Neural-network predictions for known or invented materials

Interstitial H in silicon diphosphate (space group P63/m) (under the most favorable growth conditions for the defect) was studied in ML-r2SCAN with HSE06 band edges (remark: further charges may be stable), where its formation energy with Fermi level in mid gap equals 1.98 eV.

A N dopant on a Ga site in CoGa7Si8O28 (space group P1) was studied in an ML model of the study of a defect (r2SCAN+rVV10, against HSE06's band edges) (remark: further charges may be stable), where its defect's formation energy in mid-gap, under the growth that favours it equals 5.14 eV.